| compound | space group | method | remark | estimated band gap [eV] |
|---|---|---|---|---|
| V2Ge4O11 | P-1 | ML-HSE06 | - | 3.10 |
| B4S7Sn | Pmn2_1, no. 31 | ML-HSE06 | - | 3.00 |
| Ba4O16RuSn11 | C2/c, no. 15 | ML-HSE06 | - | 1.74 |
| NaO8S2Tm | P2_1/m, no. 11 | ML-G0W0 with spin-orbit coupling | 4f levels left out | 9.70 |
| K2HfS3 | C2/m | ML-HSE06 | - | 3.19 |
| LaNb3O9 | P2_1, no. 4 | ML-GW (G0W0@r2SCAN) | - | 4.38 |
| Ca6Fe5O24Sn | R3, no. 146 | ML-HSE06 | - | 1.56 |
| Bi24Ga7LuO48 | Cm, no. 8 | ML-HSE06 | - | 3.37 |
| LaPo3Rb3Se | Amm2, no. 38 | ML-HSE06 | - | 1.12 |
| FeLi3O4Rb2 | Cm, no. 8 | ML-HSE06 | - | 4.53 |
| Li3SbSe3 | Pna2_1, no. 33 | ML-HSE06 | - | 2.67 |
| Ag2Mo3O12Zn2 | P1, no. 1 | ML-HSE06 | - | 3.83 |
| BSb | F-43m | ML-HSEsol | - | 1.37 |
| Hf3O8Se4Zr3 | P-3m1, no. 164 | ML-G0W0 with spin-orbit coupling | - | 2.13 |
| S3ScY | P2_12_12_1, no. 19 | ML-DD-RSH-CAM with spin-orbit coupling | - | 2.79 |
| NpO5Pu | C2/c, no. 15 | ML-DD-r2SCANH with spin-orbit coupling | - | 2.32 |